Approximate values: calculated results with some random noise added.

Applied to P on Si's site next to a vacancy of C in 4H-SiC (P63mc), approximate HSE gives the charge-state transition level (+/0) referenced to the VBM as about 1.88 eV.
[approximate r²SCAN] The migration barrier along [0 1 0] for interstitial potassium (K_i) diffusion in Ga2O3 (C2/m, β-phase, singly positive) is about 0.48 eV.
Note on Hf migration by the interstitial mechanism in ZrO2 (P21/c, monoclinic, charge +2): migration barrier along [1 0 0] with approximate HSE is about 2.55 eV.
The approximate r²SCAN number for the minimum segregation energy of iridium in titanium at 550 K is -0.66 eV.
The table lists the approximate r²SCAN highest transition-state energy among solute hops for V_Nb-mediated Re_Nb diffusion in Nb (Im-3m, bcc) as 1.9 eV.
With the approximate r²SCAN functional, the migration barrier along [0 0 1] for interstitial calcium (Ca_i) diffusion in HfO2 (Pca21, polar orthorhombic, doubly positive) (remark: r2SCAN's barrier changed by +0.47 eV from the smaller supercell to the larger, so it may not be converged in the cell's size) works out to about 2.36 eV.
Modelling Ge on Y's site next to Ge on Y's site in cubic Y2O3 (Ia-3) with approximate r²SCAN, one finds that the lowest energy found at a separation of 5.31 Å relative to the nearest-neighbor pair (charge state +2) is about 0.9 eV.
Evaluating the E_seg (relative to bulk Si0.25Ge0.75) for interstitial Cl at the Ge/Si0.25Ge0.75(001) interface (sheet concentration of 0.79×10¹⁴ atoms/cm²) (remark: another sort of site lies lower; the alloy is an ordered stand-in) with approximate r²SCAN gives about 0.11 eV.
Our approximate r2SCAN+rVV10 with HSE06 band edges estimate of the p-type Schottky barrier for the tetragonal CuAl2(211)/monoclinic LaTaO4(011) contact (remark: this method failed a lab check: a barrier's change between two metals on one substrate) is 4.0 eV.
Density functional theory with approximate r2SCAN+rVV10 with HSE06 band edges puts the valence band offset ΔEv (positive if lower in the substrate) for F-43m BN(110) on R-3m YOF(0001) at about 1.96 eV.
Property: charge-state transition level (-/3-) under the CBM; system: an indium dopant on a hafnium site in ferroelectric orthorhombic HfO2 (remark: some electrons of In_Hf(-3) may be the host's own; the host may rearrange around In_Hf(-3)); approximate HSE value: 0.71 eV.
Using approximate HSE, we find that the binding energy of the complex (> 0 is attractive) for neutral pair from neutral constituents for Ge on Al's site next to Li on Al's site in wurtzite AlN (P63mc) is about 4.96 eV.
The short answer is that the approximate HSE06 with spin–orbit coupling valence band offset ΔEv (positive if lower in the second layer) for the Ge0.15625Si0.84375/Ge0.3125Si0.6875 heterojunction on a (001) Si substrate is about -0.33 eV.
